These calculated values have been blurred a little, so none is exact.

The approximate PBE0 number for the (+2/+1) charge transition level above the VBM of N on O's site next to Y on Hf's site in HfO2 (Pca21) is 2.4 eV.
Within approximate PBE0, the (+2/+1) charge transition level above the VBM for lanthanum incorporated on the hafnium sublattice (La_Hf) in monoclinic hafnium(IV) oxide (remark: the host may rearrange around La_Hf(+1); the host may rearrange around La_Hf(+2)) comes to about 0.60 eV.
Going by approximate PBE0, the (+1/0) charge transition level above the VBM for the aluminum–fluorine complex (Al_Si–F_O) in alpha-quartz silicon(IV) oxide should be about -0.27 eV.
For a system consisting of La on Hf's site next to a vacancy of O in HfZrO4 (Pc, an ordered alloy), the approximate r2SCAN meta-GGA (−1/−2) charge transition level above the VBM is 3.94 eV.
The approximate PBE0 functional places the (+1/0) charge transition level above the VBM for the aluminum–hydrogen complex (Al_Zr–H_i) in ordered Hf0.5Zr0.5O2 (No. 7, compositionally ordered alloy) at 0.8 eV.
If approximate r2SCAN meta-GGA is used for the gold–selenium complex (Au_Si–Se_Si) in diamond cubic elemental silicon, the resulting (+1/0) charge transition level above the VBM is about 0.5 eV.
Q: What is the approximate HSE06 hybrid DFT (+1/−1) charge transition level above the VBM for hydrogen in an interstitial position (H_i) in quartz-type germanium(IV) oxide (remark: the host may rearrange around H_i(-1))? A: about 5.43 eV.
We report the approximate r2SCAN meta-GGA (+4/+2) charge transition level above the VBM for Li on Ga's site next to S on O's site in β-Ga2O3 (C2/m) (remark: Li_Ga–S_O(+4) has rearranged away from the named sites) as 1.40 eV.
Approximate HSE06 hybrid DFT | F on O's site next to Nb on Zr's site in monoclinic ZrO2 (P21/c) | (+1/0) charge transition level above the VBM | 4.09 eV
The table lists the approximate r2SCAN meta-GGA (+1/0) charge transition level above the VBM for Ca on Ga's site next to S on N's site in wurtzite GaN (P63mc) as about 0.01 eV.
We report the approximate PBE0 (+4/+3) charge transition level above the VBM for the indium–nitrogen complex (In_Hf–N_O) in baddeleyite-type hafnium(IV) oxide as 0.93 eV.
